Within ML-r2SCAN, YPdGe2 [Cmcm] is found to have a ħω_p of 4.66 eV.
Within ML-r2SCAN, a-Hf0.53Al0.33Ba0.14O1.5N0.13 (remark: a learned potential made the glass) is found to have a total dielectric constant (electronic + ionic) of 14.8.